A fitted model's guesses for real and hypothetical materials.

R-3m RbSmO2(0001) on I4/m Ba2CaWO6(112) / ML-r²SCAN+rVV10 with HSE06 band edges (remark: 4f levels left out) / valence offset (film less substrate) 3.29 eV
Hf0.37Sr0.27La0.18Nb0.18O1.73 glass / ML-r²SCAN with HSE06's shift (remark: a learned potential made the glass; this method failed a lab check) / estimated Tauc gap 4.77 eV
Ge0.94Sc0.06O1.97 glass / ML-DFT (r2SCAN) (remark: a learned potential made the glass) / formation energy -2.16 eV/atom
ZnAl2SiO6 (C2/c, no. 15) / ML-hybrid DFT (HSE06) / electronic permittivity 2.52
In0.3125Al0.25Ga0.4375As/In0.5625Ga0.4375As heterojunction, (001) orientation, at the in-plane lattice constant of InAs / ML-HSE06+SOC (remark: this method failed a lab check) / hole barrier from the first layer into the second -0.03 eV
germanium disulphide (I4_1/acd, no. 142), As incorporated on the S sublattice / ML-hybrid DFT (HSE06) (remark: further charges may be stable) / transition level above valence band (0/-1) 1.93 eV
P4/nmm SnO(001) on P-31m CdAs2O6(10-10) / ML-r²SCAN+rVV10 with HSE06 band edges / valence offset (film less substrate) 4.18 eV
CdS0.375Se0.625/GaAs heterojunction, (110) orientation, at the in-plane lattice constant of GaAs0.9375Sb0.0625 / ML-HSE06+SOC (remark: this method failed a lab check) / electron barrier from the first layer into the second 0.47 eV
Fe3(CrO4)4·14H2O (P-1, no. 2) / ML-r²SCAN+rVV10 / energy of formation -1.31 eV/atom
trigonal CaMg2N2(10-11) with a cubic CoCr2O4(100) overlayer / ML-r²SCAN+rVV10 with HSE06 band edges / valence offset (film less substrate) -1.23 eV
copper aluminum sulfide Cu5AlS4 (R3m, no. 160) / ML-DFT (r2SCAN) / mean electron mass 0.244 m_e
As7Ge65Se28 glass / ML-r²SCAN+rVV10 (remark: a learned potential made the glass) / Young's modulus 49.9 GPa
Zr3FeAsO9 (P42/mnm) / ML-r²SCAN+U / mean linear thermal expansion at 300 K 6.6 ppm/K
RbSrYMoO6 (210) surface (F-43m, no. 216) / ML-DFT (r2SCAN) / surface energy 1.05 J/m2
palladium tungsten sulfide PdW4S8 (P6_3mc, no. 186), (10-12) surface plane / ML-DFT (r2SCAN) / ionization energy 5.03 eV
manganese titanium selenide MnTiSe5 (P2_1/m, no. 11) / ML-r²SCAN+rVV10 / bulk modulus 35.4 GPa